Estimated by a model fitted to DFT

{"formula": "trigonal Nd2O2S(0001)/orthorhombic TlI(010)", "xc": "ML-estimated r2SCAN+rVV10", "separation work [J m⁻²]": 0.42}
{"formula": "α-V3S(110)/bcc Mo(100)", "xc": "ML-estimated r2SCAN+rVV10", "separation work [J m⁻²]": 5.35}
{"formula": "α-Ta(111)/rhombohedral RbLuS2(0001)", "xc": "ML-estimated r2SCAN+rVV10", "remark": "this method failed a lab check: work of separation", "separation work [J m⁻²]": 0.33}
{"formula": "Fm-3m NiSi2(111) on Cmcm YGe(010)", "xc": "ML-estimated r2SCAN+rVV10", "separation work [J m⁻²]": 2.07}
{"formula": "Fd-3m HfMo2(100) on Im-3m Ta(110)", "xc": "ML-estimated r2SCAN+rVV10", "separation work [J m⁻²]": 4.53}
{"formula": "CsCl-type NdCd(110)/C49 ZrSi2(021)", "xc": "ML-estimated r2SCAN+rVV10", "separation work [J m⁻²]": 2.27}
{"formula": "bcc Nb(111)/hexagonal BaAgSb(0001)", "xc": "ML-estimated r2SCAN+rVV10", "remark": "this method failed a lab check: work of separation", "separation work [J m⁻²]": 1.54}
{"formula": "P4/mmm TiAl(110) on R-3m Pt3Te4(0001)", "xc": "ML-estimated r2SCAN+rVV10", "separation work [J m⁻²]": 1.49}
{"formula": "tetragonal V3B2(100)/AuCu3-type TmIn3(110)", "xc": "ML-estimated r2SCAN+rVV10", "separation work [J m⁻²]": 3.14}
{"formula": "P63/mmc TiSe(10-10) on Pm-3m PdCu3(111)", "xc": "ML-estimated r2SCAN+rVV10", "separation work [J m⁻²]": 1.8}
{"formula": "Fm-3m ZrB12(111) on Im-3m Cs(100)", "xc": "ML-estimated r2SCAN+rVV10", "separation work [J m⁻²]": 1.2}
{"formula": "tetragonal TiAl3(001)/tetragonal Ba4Sb2O(001)", "xc": "ML-estimated r2SCAN+rVV10", "remark": "this method failed a lab check: work of separation", "separation work [J m⁻²]": 1.22}
{"formula": "rock-salt GdSb(100)/hexagonal Ru(0001)", "xc": "ML-estimated r2SCAN+rVV10", "separation work [J m⁻²]": 2.89}
{"formula": "fcc Pd(111)/monoclinic Pt6Si5(001)", "xc": "ML-estimated r2SCAN+rVV10", "separation work [J m⁻²]": 4.25}
{"formula": "face-centered cubic Ag(110)/hexagonal YCuO2(11-22)", "xc": "ML-estimated r2SCAN+rVV10", "remark": "this method failed a lab check: work of separation", "separation work [J m⁻²]": 1.02}
{"formula": "LaPO4(001) covered by Fe(110)", "xc": "ML-estimated r2SCAN+rVV10", "remark": "this method failed a lab check: a work of adhesion's change between two substrates", "ideal work of separation (W_sep) [J m⁻²]": 1.05}